Estimates, from a fitted model

Columns: ML-estimated band gap [electron-volts]; ML-estimated T_m [kelvin]; ML-estimated volume per atom [Å³]
SmNaO2: 5.39 2156 14.7
ZnCdBi6Te3S8: 0.77 1010 27
Sc0.59Ga0.41N: 2.62 2009 11.1
In2Se2S: 1.89 1138 27
Ba0.97Sr0.03F2: 10.46 1580 19.7
DyHoS3: 2.30 1852 22
SnIF3: 2.74 623 22
Ca2GaAlO5: 5.45 1942 12.0
BaCdGeSe4: 2.55 1218 30
AlZnInO4 (R-3m): 3.94 2150 11.2
SrCdO2: 3.00 1936 14.7
Co4Ta1.99Nb0.01O9: 2.71 1885 10.9
ZnGe0.7Sn0.3As2: 0.92 1081 23
RbDySe2: 3.05 1716 30
Na0.1K1.9Nd2Ti3O10: 3.38 1824 13.0
AlAgCd2S4 (I-4): 2.54 1392 23